Machine-learning estimates, not calculations

crystal, theory, remark, ideal work of separation [J/m²]
monoclinic Sr2Ru3O10(100) on top of orthorhombic NbB(001), ML-predicted r2SCAN+rVV10, -, 3.17
Al3Sc(111) in contact with rhombohedral MoB2-structured MoB2(10−14), ML-predicted r2SCAN+rVV10, "this method has passed no lab check, and failed one on pairs that react", 3.15
cubic LuPd(110) on top of cubic Ag(111), ML-predicted r2SCAN+rVV10, -, 2.3
cubic PrMg(100) on top of tetragonal CuMnAs(001), ML-predicted r2SCAN+rVV10, -, 2.74
P63/mmc Mg(0001) on Fm-3m TaN(100), ML-predicted r2SCAN+rVV10, -, 1.34
tetragonal CuPN2(110) on top of rhombohedral YI3(0001), ML-predicted r2SCAN+rVV10, -, 0.32
orthorhombic Ta5B6(010) on top of monoclinic BiVO4(010), ML-predicted r2SCAN+rVV10, this method failed a lab check: work of separation, 1.67
cubic Rh(100) on top of monoclinic Ir4Si5(10-1), ML-predicted r2SCAN+rVV10, -, 4.32
F-43m CdTe(110) on Fm-3m Rb2Se(110), ML-predicted r2SCAN+rVV10, -, 0.49
cubic AlAs(110) on top of hexagonal CdBr2(0001), ML-predicted r2SCAN+rVV10, -, 0.17
tetragonal NbPd3(101) on top of cubic Co(100), ML-predicted r2SCAN+rVV10, -, 4.65
Cmcm YSi(010) on Fm-3m Cu(110), ML-predicted r2SCAN+rVV10, -, 2.47
Hf(0001) on W2B(101) (CuAl2 structure), ML-predicted r2SCAN+rVV10, "this method has passed no lab check, and failed one on pairs that react", 5.28
P-3m1 Zr5Te6(10-10) on Fm-3m Rb2PtCl6(111), ML-predicted r2SCAN+rVV10, this method failed a lab check: work of separation, 0.56
monoclinic NiPS3(001) on top of trigonal CaI2(0001), ML-predicted r2SCAN+rVV10, -, 0.19
tetragonal CuAu(001) on top of orthorhombic Te2SO7(010), ML-predicted r2SCAN+rVV10, this method failed a lab check: work of separation, 0.55
hexagonal Zr(10-10) on top of hexagonal LiPd(10-10), ML-predicted r2SCAN+rVV10, -, 3.72
P63/mmc Co(10-11) on F-43m GaSb(110), ML-predicted r2SCAN+rVV10, this method failed a lab check: work of separation, 2.13
cubic Pd13Te3(111) on top of cubic InSb(111)A, ML-predicted r2SCAN+rVV10, this method failed a lab check: work of separation, 2.58
cubic LaZn(100) on top of orthorhombic ZrO2(100), ML-predicted r2SCAN+rVV10, this method failed a lab check: work of separation, 2.42
cubic LuMg(110) on top of cubic Rb2SnCl6(110), ML-predicted r2SCAN+rVV10, this method failed a lab check: work of separation, 1.55
tetragonal In(001) on top of tetragonal HfH2(112), ML-predicted r2SCAN+rVV10, -, 1.68
tetragonal IrO2(100) on top of cubic K3AuO(110), ML-predicted r2SCAN+rVV10, this method failed a lab check: work of separation, 1.3
cubic HfC(100) on top of cubic MgSc2S4(100), ML-predicted r2SCAN+rVV10, this method failed a lab check: work of separation, 0.85